Estimated by a model fitted to DFT

| Compound | Space group | Case | Method | Remark | Result |
|---|---|---|---|---|---|
| theta-alumina | - | S_O–V_O pair | ML-predicted HSE06 | shallow levels aren't counted | ε(0/−) − E_v 6.46 eV |
| monoclinic hafnium oxide | #14 | Be_Hf–Ta_Hf pair | ML-HSE06 | shallow levels aren't counted | ε(2−/3−) − E_v 5.54 eV |
| monoclinic zirconia | - | Mg_Zr–W_Zr pair | ML-HSE06 | shallow levels aren't counted | ε(−/2−) − E_v 3.98 eV |
| alpha-quartz silica | - | As_Si–Cu_i pair | surrogate HSE06 | shallow levels aren't counted | ε(2+/+) − E_v 2.25 eV |
| wurtzite GaN | P63mc | interstitial F next to interstitial Li | estimated HSE06 | shallow levels aren't counted | ε(2+/0) − E_v 0.28 eV |